Surrogate-model predictions

formula & space group & system & method & result \\
\hline
hexagonal La$_2$O$_3$ & - & lutetium dopant on a lanthanum site complexed with a sodium dopant on a lanthanum site & ML-estimated HSE06 & binding energy for (Lu$_\text{La}$-Na$_\text{La}$)$^{0}$ formed from Lu$_\text{La}^{0}$ + Na$_\text{La}^{0}$ (isolated defects minus complex) 0.37 eV \\
hexagonal GaN & - & selenium dopant on a nitrogen site complexed with interstitial vanadium & ML-HSE06 & binding energy for (Se$_\text{N}$-vanadium$_\text{i}$)$^{1+}$ formed from Se$_\text{N}^{1+}$ + vanadium$_\text{i}^{0}$ (isolated defects minus complex) 0.21 eV \\
CaF$_2$ & #225 & rhenium dopant on a calcium site complexed with a vacant fluorine site & estimated HSE06 & binding energy for (Re$_\text{Ca}$-Va$_\text{F}$)$^{0}$ formed from Re$_\text{Ca}^{0}$ + Va$_\text{F}^{0}$ (isolated defects minus complex) 1.17 eV \\
wurtzite ZnO & #186 & silicon dopant on a zinc site complexed with a zirconium dopant on a zinc site & ML-predicted HSE06 & binding energy for (Si$_\text{Zn}$-Zr$_\text{Zn}$)$^{4+}$ formed from Si$_\text{Zn}^{2+}$ + Zr$_\text{Zn}^{2+}$ (isolated defects minus complex) -1.65 eV \\
zinc-blende CdTe & F-43m & B on Cd's site next to a vacancy of Cd & ML-estimated HSE06 & binding energy for Fermi level at the valence band maximum (isolated defects minus complex) 0.24 eV \\
wurtzite AlN & #186 & arsenic dopant on an aluminum site complexed with a potassium dopant on an aluminum site & ML-HSE06 & binding energy for (As$_\text{Al}$-K$_\text{Al}$)$^{2+}$ formed from As$_\text{Al}^{2+}$ + K$_\text{Al}^{0}$ (isolated defects minus complex) 0.88 eV \\
monoclinic ZrO$_2$ & #14 & indium dopant on a zirconium site complexed with a scandium dopant on a zirconium site & ML-predicted HSE06 & binding energy for (In$_\text{Zr}$-Sc$_\text{Zr}$)$^{2-}$ formed from In$_\text{Zr}^{1-}$ + Sc$_\text{Zr}^{1-}$ (isolated defects minus complex) -0.14 eV \\
alpha-quartz SiO2 & P3221 & Sb on Si's site next to interstitial F & estimated HSE06 & binding energy for (Sb$_\text{Si}$-F$_\text{i}$)$^{1+}$ formed from Sb$_\text{Si}^{1+}$ + F$_\text{i}^{0}$ (isolated defects minus complex) 0.37 eV \\
zincblende InP & #216 & titanium dopant on an indium site complexed with interstitial oxygen & estimated HSE06 & binding energy for (Ti$_\text{In}$-O$_\text{i}$)$^{0}$ formed from Ti$_\text{In}^{0}$ + O$_\text{i}^{0}$ (isolated defects minus complex) 0.35 eV \\
4H-SiC & - & lithium dopant on a silicon site complexed with interstitial fluorine & ML-predicted HSE06 & binding energy for (Li$_\text{Si}$-F$_\text{i}$)$^{1+}$ formed from Li$_\text{Si}^{0}$ + F$_\text{i}^{1+}$ (isolated defects minus complex) 2.52 eV \\
c-Si & - & substitutional selenium impurity complexed with interstitial iron & surrogate HSE06 & binding energy for (Se$_\text{Si}$-Fe$_\text{i}$)$^{1+}$ formed from Se$_\text{Si}^{1+}$ + Fe$_\text{i}^{0}$ (isolated defects minus complex) 0.43 eV \\
β-Si3N4 & P63/m & Re on Si's site next to interstitial O & ML-HSE06 & binding energy for Fermi level at the conduction band minimum (isolated defects minus complex) -1.01 eV \\
HfZrO$_4$ & #7 & vacant hafnium site complexed with interstitial copper, an ordered alloy & ML-estimated HSE06 & binding energy for (Va$_\text{Hf}$-Cu$_\text{i}$)$^{3-}$ formed from Va$_\text{Hf}^{4-}$ + Cu$_\text{i}^{1+}$ (isolated defects minus complex) 2.57 eV \\
sapphire (Al$_2$O$_3$) & - & beryllium dopant on an aluminum site complexed with interstitial lithium & ML-predicted HSE06 & binding energy for (Be$_\text{Al}$-Li$_\text{i}$)$^{0}$ formed from Be$_\text{Al}^{1-}$ + Li$_\text{i}^{1+}$ (isolated defects minus complex) 1.03 eV \\
monoclinic HfO$_2$ & - & interstitial hydrogen complexed with interstitial vanadium & ML-predicted HSE06 & binding energy for (H$_\text{i}$-vanadium$_\text{i}$)$^{3+}$ formed from H$_\text{i}^{1+}$ + vanadium$_\text{i}^{2+}$ (isolated defects minus complex) -0.34 eV \\
beta-Ga$_2$O$_3$ & #12 & gallium antisite on the oxygen site complexed with interstitial cobalt & ML-predicted HSE06 & binding energy for Fermi level at the host's own trapped hole's level (isolated defects minus complex) -3.15 eV \\
InGaZnO$_4$ & #10 & lanthanum dopant on a zinc site complexed with a zinc antisite on the gallium site, an ordered alloy & ML-HSE06 & binding energy for (La$_\text{Zn}$-Zn$_\text{Ga}$)$^{1+}$ formed from La$_\text{Zn}^{1+}$ + Zn$_\text{Ga}^{0}$ (isolated defects minus complex) 0.15 eV \\
zinc-blende GaAs & F-43m & S on As's site next to interstitial Cu & ML-predicted HSE06 & binding energy for (S$_\text{As}$-Cu$_\text{i}$)$^{2+}$ formed from S$_\text{As}^{1+}$ + Cu$_\text{i}^{1+}$ (isolated defects minus complex) -0.3 eV \\
rocksalt MgO & - & germanium dopant on a magnesium site complexed with a native oxygen interstitial & ML-HSE06 & binding energy for (Ge$_\text{Mg}$-O$_\text{i}$)$^{2-}$ formed from Ge$_\text{Mg}^{0}$ + O$_\text{i}^{2-}$ (isolated defects minus complex) 0.97 eV \\
bixbyite Y$_2$O$_3$ & - & tungsten dopant on an yttrium site complexed with interstitial potassium & ML-predicted HSE06 & binding energy for Fermi level at the conduction band minimum (isolated defects minus complex) 1.06 eV \\
2H-WSe$_2$ & - & titanium dopant on a tungsten site complexed with interstitial oxygen & ML-predicted HSE06 & binding energy for neutral pair from neutral constituents (isolated defects minus complex) 0.59 eV \\
diamond-cubic Ge & - & substitutional tellurium impurity complexed with interstitial fluorine & ML-HSE06 & binding energy for neutral pair from neutral constituents (isolated defects minus complex) 1.54 eV \\
cubic GaSb & - & carbon dopant on an antimony site complexed with a silicon dopant on an antimony site & ML-predicted HSE06 & binding energy for (C$_\text{Sb}$-Si$_\text{Sb}$)$^{2-}$ formed from C$_\text{Sb}^{1-}$ + Si$_\text{Sb}^{1-}$ (isolated defects minus complex) -0.32 eV \\
rutile GeO$_2$ & - & antimony dopant on a germanium site complexed with a zinc dopant on a germanium site & surrogate HSE06 & binding energy for (Sb$_\text{Ge}$-Zn$_\text{Ge}$)$^{1+}$ formed from Sb$_\text{Ge}^{1+}$ + Zn$_\text{Ge}^{0}$ (isolated defects minus complex) 0.25 eV \\
zincblende SiGe & - & magnesium dopant on a germanium site complexed with interstitial carbon, an ordered alloy & ML-predicted HSE06 & binding energy for (Mg$_\text{Ge}$-C$_\text{i}$)$^{1+}$ formed from Mg$_\text{Ge}^{0}$ + C$_\text{i}^{1+}$ (isolated defects minus complex) 1.71 eV \\
zincblende ZnSe & #216 & calcium dopant on a zinc site complexed with interstitial beryllium & surrogate HSE06 & binding energy for Fermi level at the valence band maximum (isolated defects minus complex) 0.24 eV \\
antiferrodistortive SrTiO$_3$ & - & fluorine dopant on an oxygen site complexed with a tantalum dopant on a strontium site & ML-estimated HSE06 & binding energy for neutral pair from neutral constituents (isolated defects minus complex) -0.07 eV \\
rutile SnO2 & P42/mnm & Zn on Sn's site next to interstitial Be & ML-estimated HSE06 & binding energy for neutral pair from neutral constituents (isolated defects minus complex) 6.14 eV \\